A fitted model's guesses for possibly hypothetical materials (not simulated directly).

With ML-HSE06 hybrid DFT, we obtain for a neutral O vacancy in AgYO2 (R-3m) (O-rich) a defect formation enthalpy ΔH$_{f}$ of 4.58 eV.
Calculations on a neutral O vacancy in Mg3OsO6 (R-3) (O-rich) with ML-r2SCAN meta-GGA yield a defect formation enthalpy ΔH$_{f}$ of 2.75 eV.
Calculations on a neutral Mg-site vacancy in Mg$_{2}$TeS (R3m) (under magnesium-rich conditions) with ML-r2SCAN+rVV10 yield a defect formation enthalpy ΔH$_{f}$ of 4.12 eV.
Calculations on a neutral O vacancy in Hf2P2O7 (Fd-3m) (O-rich) with ML-r2SCAN meta-GGA yield a defect formation enthalpy ΔH$_{f}$ of 4.25 eV.
With ML-r2SCAN meta-GGA, we obtain for a neutral Hf vacancy in Hf2Au (I4/mmm) (Hf-rich) a defect formation enthalpy ΔH$_{f}$ of 2.90 eV.
With ML-r2SCAN meta-GGA, we obtain for a neutral Fe-site vacancy in FeSc$_{6}$Sb$_{2}$ (P-62m) (under iron-rich conditions) a defect formation enthalpy ΔH$_{f}$ of 0.95 eV.
With ML-r2SCAN+rVV10, we obtain for a neutral Mg-site vacancy in Bi$_{2}$Mg$_{2}$Cs (C2/m) (under magnesium-rich conditions) a defect formation enthalpy ΔH$_{f}$ of 1.55 eV.
With ML-r2SCAN+rVV10, we obtain for a neutral Ca-site vacancy in Na$_{2}$CaO$_{4}$ (Immm) (under calcium-rich conditions) a defect formation enthalpy ΔH$_{f}$ of 7.88 eV.
Calculations on a neutral O-site vacancy in Cd$_{2}$Cs$_{3}$B$_{3}$Sb$_{2}$O$_{13}$ (P3) (under oxygen-rich conditions) with ML-r2SCAN meta-GGA yield a defect formation enthalpy ΔH$_{f}$ of 2.79 eV.
With ML-r2SCAN+rVV10, we obtain for a neutral Te vacancy in CdBeTe2 (I-42d) (Te-rich) a defect formation enthalpy ΔH$_{f}$ of 2.94 eV.
With ML-r2SCAN+rVV10, we obtain for a neutral Cd-site vacancy in Cd$_{2}$Sr$_{3}$As$_{2}$Se$_{2}$ (Pnnm) (under cadmium-rich conditions) a defect formation enthalpy ΔH$_{f}$ of 2.05 eV.
With ML-r2SCAN meta-GGA, we obtain for a neutral Ni vacancy in YNiAg2 (Cmcm) (Ni-rich) a defect formation enthalpy ΔH$_{f}$ of 0.67 eV.
Calculations on a neutral Pd vacancy in GaBPd2Rh2 (P21/m) (Pd-rich) with ML-r2SCAN meta-GGA yield a defect formation enthalpy ΔH$_{f}$ of 1.49 eV.
Calculations on a neutral O vacancy in Rb5Pu3O12 (P-62m) (O-rich) with ML-r2SCAN+U yield a defect formation enthalpy ΔH$_{f}$ of 1.37 eV.
Calculations on a neutral Pd-site vacancy in PdRb$_{6}$H$_{2}$ (C2/m) (under palladium-rich conditions) with ML-r2SCAN meta-GGA yield a defect formation enthalpy ΔH$_{f}$ of 0.49 eV.
With ML-r2SCAN meta-GGA, we obtain for a neutral Ba-site vacancy in La$_{4}$BaSi$_{3}$O$_{13}$ (P6$_{3}$) (under barium-rich conditions) a defect formation enthalpy ΔH$_{f}$ of 10.41 eV.
Calculations on a neutral Al-site vacancy in Al$_{4}$Cs$_{2}$SiP$_{6}$ (I-42m) (under aluminum-rich conditions) with ML-r2SCAN meta-GGA yield a defect formation enthalpy ΔH$_{f}$ of 4.18 eV.
With ML-r2SCAN meta-GGA, we obtain for a neutral O-site vacancy in WNa$_{8}$SO$_{10}$ (C2/m) (under oxygen-rich conditions) a defect formation enthalpy ΔH$_{f}$ of 3.31 eV.
Calculations on a neutral Al-site vacancy in SnAl$_{2}$InAu$_{2}$ (Cmc2$_{1}$) (under aluminum-rich conditions) with ML-r2SCAN meta-GGA yield a defect formation enthalpy ΔH$_{f}$ of 0.94 eV.
With ML-r2SCAN meta-GGA, we obtain for a neutral Cu-site vacancy in ScCuCaSeS$_{2}$ (Cmcm) (under copper-rich conditions) a defect formation enthalpy ΔH$_{f}$ of 0.37 eV.
With ML-r2SCAN+rVV10, we obtain for a neutral Se-site vacancy in Al$_{3}$Y$_{5}$Se$_{12}$ (Ia-3d) (under selenium-rich conditions) a defect formation enthalpy ΔH$_{f}$ of 3.49 eV.
With ML-r2SCAN meta-GGA, we obtain for a neutral Zr vacancy in Ir2ZrSi (Cmcm) (Zr-rich) a defect formation enthalpy ΔH$_{f}$ of 4.61 eV.
Calculations on a neutral S-site vacancy in Pa$_{3}$Cs$_{11}$S$_{25}$ (C2) (under sulfur-rich conditions) with ML-r2SCAN+rVV10 yield a defect formation enthalpy ΔH$_{f}$ of 0.23 eV.
Calculations on a neutral Zn-site vacancy in Zn$_{2}$Pd$_{2}$Mg (C2/m) (under zinc-rich conditions) with ML-DFT (PBEsol) yield a defect formation enthalpy ΔH$_{f}$ of 1.21 eV.